Estimates for ideal, clean interfaces

{"compound": "ZrB₁₂(100) (Fm3̄m)/SiO₂(100) (I4̄2d) interface", "method": "ML-estimated r2SCAN+rVV10", "remark": "this method failed a lab check: work of separation", "work of separation [J/m²]": 2}
{"compound": "C(111) (Fd3̄m)/YI₃(0001) (R3̄) interface", "method": "ML-estimated r2SCAN+rVV10", "work of separation [J/m²]": 0.3}
{"compound": "Fm-3m Co2MnSi(111) on R-3m KYS2(0001)", "method": "ML-estimated r2SCAN+rVV10", "remark": "this method failed a lab check: work of separation", "work of separation [J/m²]": 0.5}
{"compound": "AlGaN₂(010) (Pmc2₁) [wurtzite (10-10)]/MgCN₂(011̄2) (R3̄m) interface", "method": "ML-estimated r2SCAN+rVV10", "work of separation [J/m²]": 1.5}
{"compound": "LaMg₃(111) (Fm3̄m)/Ge(111) (Fd3̄m) interface", "method": "ML-estimated r2SCAN+rVV10", "remark": "this method failed a lab check: work of separation", "work of separation [J/m²]": 2.3}
{"compound": "LaH₂(110) (Fm3̄m)/Ta₄N₅(001) (I4/m) interface", "method": "ML-estimated r2SCAN+rVV10", "work of separation [J/m²]": 1.8}
{"compound": "BaSnO₃(100) (Pm3̄m)/KSnAs(101̄0) (P6₃mc) interface", "method": "ML-estimated r2SCAN+rVV10", "work of separation [J/m²]": 1.3}
{"compound": "Ag₂F(101̄0) (P3̄m1)/V₃Ge(100) (Pm3̄n) interface", "method": "ML-estimated r2SCAN+rVV10", "work of separation [J/m²]": 2.9}
{"compound": "P6222 TaGe2(10-11) on R-3m KYS2(0001)", "method": "ML-estimated r2SCAN+rVV10", "remark": "this method failed a lab check: work of separation", "work of separation [J/m²]": 0.4}
{"compound": "P4/mmm CuAu(001) on P63/mmc NiSb(0001)", "method": "ML-estimated r2SCAN+rVV10", "work of separation [J/m²]": 3.3}
{"compound": "Cu(110) (Fm3̄m)/MnTe(101̄2) (P6₃/mmc) interface", "method": "ML-estimated r2SCAN+rVV10", "remark": "this method failed a lab check: work of separation", "work of separation [J/m²]": 1.5}
{"compound": "SrMnO₃(100) (Pm3̄m)/HfO₂(100) (P4₂/nmc) interface", "method": "ML-estimated r2SCAN+rVV10", "work of separation [J/m²]": 2.2}
{"compound": "Bi₂GeO₅(110) (Cmc2₁)/K₃OI(100) (Pm3̄m) interface", "method": "ML-estimated r2SCAN+rVV10", "work of separation [J/m²]": 1.6}
{"compound": "Cu(111) (Fm3̄m)/Cs₂GeF₆(111) (Fm3̄m) interface", "method": "ML-estimated r2SCAN+rVV10", "remark": "this method failed a lab check: work of separation", "work of separation [J/m²]": 0.2}
{"compound": "R-3c Ni3C(10-14) on I4/mcm Zr2Ni(110)", "method": "ML-estimated r2SCAN+rVV10", "work of separation [J/m²]": 5.1}
{"compound": "Immm V3B4(001) on R-3 CaPdF6(01-12)", "method": "ML-estimated r2SCAN+rVV10", "remark": "this method failed a lab check: work of separation", "work of separation [J/m²]": 5}
{"compound": "Mo(110) (Im3̄m)/Nb(110) (Im3̄m) interface", "method": "ML-estimated r2SCAN+rVV10", "work of separation [J/m²]": 5}
{"compound": "K₂MgH₄(001) (I4/mmm)/BaNb₂O₆(001) (C222₁) interface", "method": "ML-estimated r2SCAN+rVV10", "work of separation [J/m²]": 1.1}
{"compound": "Pt(111) (Fm3̄m)/Cu₃TaSe₄(110) (P4̄3m) interface", "method": "ML-estimated r2SCAN+rVV10", "remark": "this method failed a lab check: work of separation", "work of separation [J/m²]": 1.3}
{"compound": "Ce(001) on top of TiSi₂(001) (C49 type)", "method": "ML-estimated r2SCAN+rVV10", "remark": "this method has passed no lab check, and failed one on pairs that react", "work of separation [J/m²]": 2.7}
{"compound": "NdSb(100) (Fm3̄m)/Pd₃Te₂(010) (Cmcm) interface", "method": "ML-estimated r2SCAN+rVV10", "work of separation [J/m²]": 1.4}
{"compound": "P4/mmm CuAu(110) on Fm-3m Rb2Te(111)", "method": "ML-estimated r2SCAN+rVV10", "remark": "this method failed a lab check: work of separation", "work of separation [J/m²]": 0.6}
{"compound": "Be(0001) (P6₃/mmc)/CuPN₂(100) (I4̄2d) interface", "method": "ML-estimated r2SCAN+rVV10", "remark": "this method failed a lab check: work of separation", "work of separation [J/m²]": 2.5}
{"compound": "Cu(001) on top of X2 oxyorthosilicate-type Y₂SiO₅(1̄11)", "method": "ML-estimated r2SCAN+rVV10", "remark": "this method failed a lab check: a work of adhesion's change between two substrates", "work of separation [J/m²]": 1.1}
{"compound": "Zr₃Te(110) (I4̄)/Co₂MnGe(110) (Fm3̄m) interface", "method": "ML-estimated r2SCAN+rVV10", "work of separation [J/m²]": 4}
{"compound": "Na(110) on top of TiO₂(100) (rutile type)", "method": "ML-estimated r2SCAN+rVV10", "remark": "this method failed a lab check: a work of adhesion's change between two substrates", "work of separation [J/m²]": 1.1}
{"compound": "MgCu₂(111) (Fd3̄m)/InP(100) (F4̄3m) interface", "method": "ML-estimated r2SCAN+rVV10", "remark": "this method failed a lab check: work of separation", "work of separation [J/m²]": 2.3}
{"compound": "MoP(101̄1) (P6̄m2)/SrCaGe(001) (Pnma) interface", "method": "ML-estimated r2SCAN+rVV10", "remark": "this method failed a lab check: work of separation", "work of separation [J/m²]": 1.8}
{"compound": "I4/mcm Ir3Si(101) on C2/m Nb2Se(100)", "method": "ML-estimated r2SCAN+rVV10", "work of separation [J/m²]": 3.2}
{"compound": "F-43m ZnSe(111)B on Fm-3m Li2Te(111)", "method": "ML-estimated r2SCAN+rVV10", "work of separation [J/m²]": 0.8}
{"compound": "I41md TaAs(001) on F-43m AlP(100)", "method": "ML-estimated r2SCAN+rVV10", "remark": "this method failed a lab check: work of separation", "work of separation [J/m²]": 3.2}
{"compound": "I4/mcm Ta2B(101) on R-3m Bi(01-12)", "method": "ML-estimated r2SCAN+rVV10", "work of separation [J/m²]": 2.5}